ML-r²SCAN+rVV10 gives amorphous Ge27Te42Se31 (remark: a learned potential made the glass) a ΔE_form of 0.0 eV/atom. ML-DFT-r2SCAN predicts that Co62Hf14Fe12Zr12 glass (remark: a learned potential made the glass; the modulus is about 15% above a fully relaxed glass's) has an E of 131 GPa. ML-DFT-r2SCAN predicts that a neutral S vacancy in Sc14Se6S15 (P21/m) (S-rich) has a defect formation enthalpy ΔHf of 3.5 eV. ML-DFT-r2SCAN predicts that the interface between InW and Al2O3, with 4.5 interfacial O atoms per nm² (remark: a learned potential made the glass; this method failed a lab check) has a gate electrode EWF of 4.6 eV. ML-r²SCAN+rVV10 with HSE06 band edges gives R-3m GeSb2Te4(0001) on F-43m GaSb(110) a valence band offset (GeSb2Te4 relative to GaSb) of -0.2 eV. ML-r²SCAN+rVV10 gives Ni17CaCs3Ge11 (P63mc) a bare plasma frequency ωpl of 2.3 eV. ML-r²SCAN+rVV10 with HSE06 band edges predicts that 1L-SnO on an Au (111) electrode (remark: this method failed a lab check) has an n-type SBH of 1.5 eV. ML-r²SCAN+rVV10 gives C5H6N6O4 (P21) a conduction-band effective mass of 10 m₀. ML-DFT-PBEsol gives the (111) surface of Ni2HfSn (I4/mmm) an E_vac − EF of 4.6 eV. ML-r²SCAN+rVV10 gives TaN (10-11) (P-62m) on a Ti2YC (0001) (P63/mmc) substrate (remark: this method failed a lab check) an ideal work of separation of 3.8 J m⁻². ML-DFT-r2SCAN predicts that a (100) slab of ZrV3C (C2/m) has an E_vac − EF of 4.0 eV. ML-DFT-r2SCAN predicts that Rh3Fe2CuSe8 (R3m) (remark: without LO-TO splitting) has a highest optical phonon frequency at Γ of 272 1/cm. ML-DFT-HSE06 gives oxygen-site nitrogen in RuLa2Ba4SbO12 (C2/m) (remark: further charges may be stable) a (0/−1) defect level above the top of the valence band of 1.5 eV. ML-DFT-r2SCAN gives a neutral zinc vacancy defect in Zn3Ti7 (Cmcm) (zinc chemical potential at its upper limit) a defect formation enthalpy ΔHf of 2.2 eV. ML-r²SCAN+rVV10 predicts that monolayer SnS on Bi(01-12) has a work of adhesion W_adh for rigid separation of 0.4 J m⁻². ML-r²SCAN with HSE06 band edges gives O vacancy in PdZrO3 (P21/m) (remark: further charges may be stable) a (+1/0) defect level above the top of the valence band of 1.0 eV.